Estimated by a model fitted to DFT

crystal; symmetry; system; functional; rate-limiting migration barrier [eV]
ZnTe; F-43m; Hf migration by the vacancy mechanism, zinc-blende, on Zn's site, paired with a vacancy of Zn, charge 0; ML-predicted HSE06; 1.52